Estimates, from a fitted model

# ML-estimated volume per atom [Å³]; ML-estimated heat conductivity [W/m·K]
AsSc3: 21 3.28
Ag4Br13O36Se3: 16.2 1.02
BaF2FeO4P: 13.0 2.84
PrTiSn: 25 2.51
H2N2NaNdO9: 11.6 1.22
SrNiS: 20 4.24
Er2HgSe4: 27 1.22
AlNi5P: 11.4 35.0
InSi (I4/mmm): 22 27.8
HK5O4Zn: 17.7 1.38
H2IKO7P2: 14.4 1.33
KLa2O11Sb3: 14.2 2.53
Nb0.97Ta0.03Co2BO6: 10.2 3.16
Ni2SFeO6: 10.9 3.82
KGa(CO3)(OH)2: 11.1 1.65
Au2Cs3Se11: 32 0.54